# Learned estimates of DFT results for possibly hypothetical materials (not simulated directly)

We ran ML-HSE06 + SOC on the interface of InAs with InGaAs (In content 37.5%) on InAs0.5P0.5(001) (remark: this method failed a lab check) and found that its hole barrier from the first layer into the second is -0.06 eV.
When the interface of InGaAs (In content 81.25%) with AlAsSb (Sb content 93.75%) on GaSb(001) is calculated with ML-HSE06 + SOC (remark: this method failed a lab check), the hole barrier from the first layer into the second is -0.09 eV.
When the interface of GaP with Al0.125Ga0.875As0.375Sb0.625 on GaAs(001) is calculated with ML-HSE06 + SOC (remark: this method failed a lab check), the hole barrier from the first layer into the second is -1.01 eV.
When Al0.1875Ga0.8125As0.8125P0.1875/Hg0.125Zn0.6875Cd0.0625Mg0.125S0.9375Se0.0625 on GaAs(110) is calculated with ML-HSE06 + SOC (remark: this method failed a lab check), the hole barrier from the first layer into the second is 1.25 eV.
When the interface of InGaSb (In content 43.75%) with GaAsSb (Sb content 75%) on InP(001) is calculated with ML-HSE06 + SOC (remark: this method failed a lab check), the hole barrier from the first layer into the second is 0.37 eV.
We ran ML-HSE06 + SOC on the interface of GaAs with SiGe (Ge content 96.875%) on Al0.9375Ga0.0625P(110) (remark: this method failed a lab check) and found that its hole barrier from the first layer into the second is -0.60 eV.
We ran ML-HSE06 + SOC on In0.375Ga0.625As0.1875Sb0.8125/Al0.5Ga0.5Sb on AlSb(110) (remark: this method failed a lab check) and found that its hole barrier from the first layer into the second is 0.17 eV.
We ran ML-HSE06 + SOC on Si0.09375Ge0.90625/GaAs0.5Sb0.5 on GaAs(110) (remark: this method failed a lab check) and found that its hole barrier from the first layer into the second is -0.11 eV.
When the interface of InGaAs (In content 12.5%) with In0.25Al0.75As0.3125P0.6875 on Ge(001) is calculated with ML-HSE06 + SOC (remark: this method failed a lab check), the hole barrier from the first layer into the second is 0.71 eV.
We ran ML-HSE06 + SOC on the interface of GaAsSb (Sb content 75%) with GaAsSb (Sb content 50%) on Al0.75Ga0.25Sb(001) (remark: this method failed a lab check) and found that its hole barrier from the first layer into the second is 0.05 eV.
When the interface of In0.25Ga0.75As0.3125Sb0.6875 with In0.875Al0.125P0.6875Sb0.3125 on InAs(001) is calculated with ML-HSE06 + SOC (remark: this method failed a lab check), the hole barrier from the first layer into the second is 0.40 eV.
We ran ML-HSE06 + SOC on the interface of InAlN (In content 6.25%) with InAlN (In content 12.5%) on AlN(0001) (remark: this method failed a lab check) and found that its hole barrier from the first layer into the second is -0.22 eV.
We ran ML-HSE06 + SOC on the interface of In0.8125Al0.125Ga0.0625As with In0.5625Al0.0625Ga0.375As on InP(001) (remark: this method failed a lab check) and found that its hole barrier from the first layer into the second is 0.04 eV.
We ran ML-HSE06 + SOC on the interface of Hg0.5625Mg0.4375S0.75Te0.25 with In0.875Ga0.125As0.4375P0.5625 on Al0.6875Ga0.3125As(110) (remark: this method failed a lab check) and found that its hole barrier from the first layer into the second is -0.46 eV.
We ran ML-HSE06 + SOC on the interface of In0.1875Al0.6875Ga0.125N with AlGaN (Al content 75%) on GaN(10−10) (remark: this method failed a lab check) and found that its hole barrier from the first layer into the second is 0.12 eV.
We ran ML-HSE06 + SOC on the interface of GaAsSb (Sb content 56.25%) with InGaP (In content 68.75%) on Zn0.625Cd0.375Se(001) (remark: this method failed a lab check) and found that its hole barrier from the first layer into the second is 0.93 eV.
We ran ML-HSE06 + SOC on the interface of GaAlN (Ga content 18.75%) with InGaN (In content 18.75%) on ZnO(10−10) (remark: this method failed a lab check) and found that its hole barrier from the first layer into the second is -0.54 eV.
When the interface of Zn0.375Cd0.625S0.6875Te0.3125 with In0.75Ga0.25As0.5P0.5 on InP(001) is calculated with ML-HSE06 + SOC (remark: this method failed a lab check), the hole barrier from the first layer into the second is -0.30 eV.
We ran ML-HSE06 + SOC on In0.3125Ga0.6875As0.8125Sb0.1875/In0.625Al0.1875Ga0.1875As0.75Sb0.25 on InAs(001) (remark: this method failed a lab check) and found that its hole barrier from the first layer into the second is 0.18 eV.
When the interface of AlGaAs (Al content 37.5%) with GaAsP (P content 56.25%) on GaAs(001) is calculated with ML-HSE06 + SOC (remark: this method failed a lab check), the hole barrier from the first layer into the second is -0.06 eV.
We ran ML-HSE06 + SOC on the interface of In0.9375Al0.0625As0.875Sb0.125 with InAlSb (In content 25%) on GaAs0.375P0.625(001) (remark: this method failed a lab check) and found that its hole barrier from the first layer into the second is -0.41 eV.
We ran ML-HSE06 + SOC on In0.0625Ga0.9375N/In0.125Ga0.875N on ZnO(0001) (remark: this method failed a lab check) and found that its hole barrier from the first layer into the second is -0.08 eV.
We ran ML-HSE06 + SOC on Zn0.3125Cd0.6875Te/Hg0.375Cd0.625S0.3125Te0.6875 on CdTe(001) (remark: this method failed a lab check) and found that its hole barrier from the first layer into the second is -0.05 eV.
When the interface of AlGaAs (Al content 6.25%) with GaAsP (P content 18.75%) on GaAs(001) is calculated with ML-HSE06 + SOC (remark: this method failed a lab check), the hole barrier from the first layer into the second is 0.02 eV.